Within ML-DFT (r2SCAN), FrKZr6O13 [C2/m] is found to have a vibrational free energy (200 K) of 50.1 meV/atom.

Within ML-DFT (r2SCAN), Ba4OF6 [P4_2/nmc] is found to have a vibrational free energy (200 K) of 10.9 meV/atom.